Estimated by a model fitted to DFT

[estimated r²SCAN+rVV10] Im-3m W(110) on P4/mmm MnIr(101): work of separation = 4.99 J/m²
[estimated r²SCAN+rVV10] HfW₂(100)/IrGe(001) junction: work of separation = 4.9 J/m²
[estimated r²SCAN+rVV10] Fm-3m ThSe(100) on Fm-3m HfO2(111) (remark: this method failed a lab check: work of separation): work of separation = 1.15 J/m²
[estimated r²SCAN+rVV10] Zn(0001) on VSi-ended V3Si(001) (A15 structure) (remark: this method has passed no lab check, and failed one on pairs that react): work of separation = 2.75 J/m²